Neural-network predictions for real and hypothetical materials (not simulated directly):

With ML-DFT-r2SCAN, we obtain for the (211) Pt3Pb surface [No. 221] an electron work function of 4.62 eV.
With ML-r2SCAN+rVV10, we obtain for a-HfZrON (34.7 at.% Hf, 3 at.% Zr, 36.1 at.% O and 26.2 at.% N) (remark: a learned potential made the glass) a Young's modulus of 165 GPa.
With ML-r2SCAN with HSE06 band edges, we obtain for an Y2C/AlAs(110) Schottky contact (remark: this method failed a lab check) a Schottky barrier to the conduction band of 0.56 eV.
With ML-r2SCAN+rVV10 with HSE06 band edges, we obtain for the 1L-ZrNCl/RhTe2 interface (remark: this method failed a lab check) a Schottky barrier to the conduction band of 0.50 eV.
With ML-DFT-HSE06, we obtain for ErAlCr4S8 [No. 216] (remark: 4f levels left out) a predicted bandgap energy of 0.00 eV.
Calculations on Y2CrSbO7 [Imma] with ML-r2SCAN+U yield a conduction-band effective mass of 0.72 m_e.
With ML-r2SCAN+rVV10 with HSE06 band edges, we obtain for the Ni(001)/PbF2(111) interface a Schottky barrier to the conduction band of 2.37 eV.
Calculations on the dilute limit of Fe doping in body-centered cubic Al with ML-DFT-r2SCAN yield an impurity solution energy relative to its pure element of -0.47 eV.
With ML-DFT-r2SCAN, we obtain for the (101) CaAuSb surface [No. 62] an electron work function of 3.07 eV.
Calculations on the P21/m V2O5(001)/Pnma SrCO3(001) heterointerface with ML-r2SCAN+rVV10 with HSE06 band edges yield a valence-band offset (film minus the substrate) of -1.86 eV.
Calculations on the (11-24) LiPd3 surface [No. 194] with ML-DFT-PBEsol yield an electron work function of 4.63 eV.
Calculations on Ge2Se5 [No. 1] with ML-r2SCAN+rVV10 (remark: without LO-TO splitting) yield a highest optical phonon frequency at Γ of 320 1/cm.